Output of a DFT surrogate for real and hypothetical materials (not simulated directly):

compound & symmetry & functional & modulus of elasticity [GPa] \\
\hline
Mn$_{4}$Se$_{2}$As$_{3}$ & Amm2 & ML-r²SCAN & 69 \\
CoIr4 & R-3m & ML-r²SCAN & 518 \\
Al$_{2}$Zn$_{6}$Ni$_{5}$Sb$_{3}$Au$_{2}$ & P4/nmm & ML-r²SCAN & 102 \\
RbCd4Sb3 & R-3m & ML-r²SCAN & 38.3 \\
LaV$_{3}$O$_{6}$ & P4$_{2}$/n & ML-r2SCAN+U & 191 \\
Ac3HfNiPt10 & F-43m & ML-r²SCAN & 155 \\
SrRhPdSnSb & I-4m2 & ML-r²SCAN & 63 \\
BV3O9 & Cc & ML-r²SCAN & 59 \\